{"formula": "ZrSrZn", "sg": "I4mm, No. 107", "xc": "ML-r2SCAN", "ħω of the lowest plasmon [eV]": 11.6}
{"formula": "Ba2Mg(BO3)2", "sg": "C2/m, No. 12", "xc": "ML-r2SCAN", "α_h": 6.1}
{"formula": "Ca2SnGe2", "sg": "Imm2, No. 44", "xc": "ML-r2SCAN", "reflectance at the local minimum of the reflection spectrum [%]": 42.2}
{"formula": "C11H13I2N3OPt", "sg": "P-1, No. 2", "xc": "ML-r2SCAN+rVV10 shifted to the HSE06 gap", "predicted absorption threshold measured from the band-gap energy [eV]": 0.111}
{"formula": "Li2CdGe", "sg": "P4/nmm", "xc": "ML-r2SCAN", "cohesive energy (E_coh) [eV/atom]": 2.29}
{"formula": "Zn0.1875Cd0.8125Se–Hg0.5625Cd0.4375S0.875Te0.125 heterointerface, pseudomorphic on InP(001)", "xc": "ML-HSE06 + SOC", "predicted band gap E_g of the first layer [eV]": 1.46}
{"formula": "VCuRuGa", "sg": "F-43m, No. 216", "xc": "ML-r2SCAN", "solar absorptance α_s (opaque) [%]": 42.9}
{"formula": "barium indium tantalate (Ba2InTaO6)", "sg": "P2_1/c, No. 14", "case": "(010) surface plane", "xc": "ML-r2SCAN", "predicted surface electronic gap [eV]": 2.50}